Surrogate-model predictions

Cmcm CaAg(010) on Imm2 SrSi6N8(010) by ML-estimated r²SCAN+rVV10 (remark: this method failed a lab check: work of separation) → ideal work of separation 1.89 J m-2